# Predictions of a model fitted to DFT for possibly hypothetical materials (not calculations)

compound, space group, case, functional, remark, result
InGe₂S, No. 164, -, ML-HSEsol, -, estimated band gap 0.77 eV
InZrF₆, No. 139, "point defect Va_Zr⁰, Zr-rich", ML-r2SCAN+U, -, formation enthalpy 10.66 eV
cubic strontium zirconate (110) with a tin selenide (111) (Cmcm) overlayer, -, -, ML-r2SCAN+rVV10 with HSE06 band edges, -, valence band lineup (film measured from the substrate) 3.14 eV
P31c Ge3N4(10-10) on Pca21 Bi2MoO6(100), -, -, ML-r2SCAN+rVV10 with HSE06 band edges, -, valence band lineup (film measured from the substrate) 1.12 eV
Ti₂V₂Co, No. 139, -, ML-GGA-PBEsol, -, estimated band gap 0.00 eV
Cs2(NO3)(N3), Pmc21, "(110) surface, from the bulk band edges", ML-r²SCAN, -, ionization energy 4.59 eV
ZnBe₃Se₄, No. 160, "point defect Va_Zn, in the growth regime where the defect forms most readily", ML-r2SCAN with HSE06 band edges, further charges may be stable, defect formation enthalpy with the Fermi energy at midgap -0.13 eV
KVMoO₆, No. 9, -, ML-r²SCAN, without LO-TO splitting, ω_max(Γ) 981 cm^-1
(10-1)-oriented VW₅C₆ surface, No. 12, -, ML-RPBE, -, RPBE-calculated hydrogen adsorption energy ΔE_H* -0.19 eV
P₁₂H₁₁ClMnO, No. 4, -, ML-r2SCAN+rVV10, -, electron effective mass 5.5 m₀
(120)-oriented Zn₂AsRh₂TaO₁₀ surface, No. 57, -, ML-r²SCAN, -, surface formation energy 1.27 J m-2
Co2As4Ru7, P4/n, (001) surface, ML-r²SCAN, -, work function φ 4.62 eV
Li₃AlGeO₅, No. 33, -, ML-r²SCAN, without LO-TO splitting, ω_max(Γ) 882 cm^-1
cubic ScNiBi(110)/cubic lead telluride (100) junction, -, -, ML-r2SCAN+rVV10, this method failed a lab check, interfacial work of separation 1.18 J m-2
(001)-oriented Ca₂PdPt₂ surface, No. 71, -, an ML model of the study of adsorption in HSE06 (starting from r2SCAN's structures), -, OH adsorption energy (HSE06) -1.13 eV
(001)-oriented ordered Na₀.₀₆₂₅Li₀.₉₃₇₅TaO₃ surface, No. 2, -, ML-r²SCAN, -, surface formation energy 0.68 J m-2
Zr7MnAl2In2, Cmmm, -, ML-r²SCAN, -, estimated band gap 0.00 eV
Tl₂RhF₅, No. 15, "point defect Rh_F, in the growth regime where the defect forms most readily", ML-r2SCAN with HSE06 band edges, further charges may be stable, defect formation enthalpy with the Fermi energy at midgap 2.46 eV
L21 Co₂FeSi, -, "Co and Fe on each other's sites, charge: 0", ML-r²SCAN, -, antisite pair formation energy (nearby sites) 0.67 eV
Sn, Fd-3m, dilute Fe solute, ML-r²SCAN, -, solution enthalpy referenced to the pure solute element 2.20 eV
"In₀.₁₈₇₅Al₀.₁₂₅Ga₀.₆₈₇₅As/Hg₀.₅Mg₀.₅S₀.₅₆₂₅Se₀.₄₃₇₅ interface, pseudomorphic on InP(001)", -, -, ML-HSE06 with spin–orbit coupling, this method failed a lab check, valence band lineup (first layer measured from the second layer) 1.09 eV
Rb₂AgGaSe₅, No. 36, -, ML-r2SCAN+rVV10, -, electron effective mass 0.50 m₀
"InₓAl₁₋ₓP (x = 0.375)/In₀.₆₂₅Ga₀.₃₇₅As₀.₁₈₇₅P₀.₈₁₂₅ interface, pseudomorphic on GaAs(001)", -, -, ML-HSE06 with spin–orbit coupling, this method failed a lab check, valence band lineup (first layer measured from the second layer) -0.51 eV
"P42/mnm MgH2(101) on Fm-3m SrTe(100), fit 2", -, -, ML-r2SCAN+rVV10 with HSE06 band edges, -, valence band lineup (film measured from the substrate) -1.77 eV